Every entry in this file is a machine-learned estimate of what the listed functional would return, not a calculated or measured result. Some random noise has been added.

Modelling Zn on Si's site next to interstitial Ni in diamond cubic Si (Fd-3m) with ML-predicted hybrid DFT (HSE06), one finds that the pairing energy (positive means attraction) for neutral pair from neutral constituents is 1.7 eV.
Here the binding energy (positive if they attract) (between neutral defects) for the lanthanum-vacancy pair (La_Si–V_Ge) in zincblende GeSi (ordered alloy) is given by ML-predicted hybrid DFT (HSE06) as 2.90 eV.
Within ML-predicted hybrid DFT (HSE06), the pair binding energy for neutral pair from neutral constituents (positive means attraction) for interstitial Hf next to interstitial vanadium in diamond-cubic Ge (Fd-3m) comes to 1.5 eV.
Property: interstitial trapping energy; system: the complex formed when an extra silver atom between lattice sites joins a vacancy decorated with two Te on adjacent substitutional sites in diamond cubic Si (Fd-3m) (remark: all defects neutral); ML-predicted hybrid DFT (HSE06) value: about 3.12 eV.
